Surrogate-model predictions

Q: What does ML-estimated HSE06 hybrid DFT give for the complex formed by an aluminum-for-carbon substitution and an indium-for-silicon substitution in 4H-silicon carbide in P6$_3$mc (remark: shallow levels aren't counted)?
A: The donor level (+/0) above E$_v$ is 0.88 eV.

Q: What does surrogate HSE06 hybrid DFT give for Sc on Zr's site next to a vacancy of Zr in HfZrO4 in Pc (an ordered alloy)?
A: The E$_{bind}$ for ($\mathrm{Sc_{Zr}}$-$\mathrm{v_{Zr}}$)$^{3-}$ formed from $\mathrm{Sc_{Zr}}^{-}$ + $\mathrm{v_{Zr}}^{2-}$ (energy cost of separating the pair) is 0 eV.

Q: What does ML-HSE06 hybrid DFT give for $\mathrm{S_{i}}$ diffusion in calcium fluoride in Fm$\bar{3}$m (fluorite-type, q = -2)?
A: The migration barrier is 0.91 eV.

Task: estimate the ML-predicted HSE06 hybrid DFT result for the complex formed by a carbon-for-hafnium substitution and a molybdenum-for-hafnium substitution in hafnium silicate in I4$_1$/amd.
Answer: E$_{bind}$ for ($\mathrm{C_{Hf}}$-$\mathrm{Mo_{Hf}}$)$^{6-}$ formed from $\mathrm{C_{Hf}}^{4-}$ + $\mathrm{Mo_{Hf}}^{2-}$ (energy cost of separating the pair) -0.79 eV

Task: estimate the ML-predicted HSE06 hybrid DFT result for the complex formed by a phosphorus-for-aluminum substitution and an aluminum vacancy defect in α-alumina (remark: shallow levels aren't counted).
Answer: donor level (+/0) above E$_v$ 1.11 eV

Task: estimate the ML-estimated HSE06 hybrid DFT result for the complex formed by an aluminum-for-silicon substitution and an indium-for-silicon substitution in β-silicon nitride.
Answer: E$_{bind}$ for ($\mathrm{Al_{Si}}$-$\mathrm{In_{Si}}$)$^{2-}$ formed from $\mathrm{Al_{Si}}^{-}$ + $\mathrm{In_{Si}}^{-}$ (energy cost of separating the pair) -0.74 eV

Q: What does ML-HSE06 hybrid DFT give for the complex formed by a lithium-for-silicon substitution and a zirconium-for-silicon substitution in low quartz (silica) (remark: shallow levels aren't counted)?
A: The donor level (+/0) above E$_v$ is 1.57 eV.

Q: What does surrogate r2SCAN meta-GGA give for Ga migration by the interstitial mechanism in Ge in Fd-3m (diamond-cubic, charge 0)?
A: The migration barrier is 0.86 eV.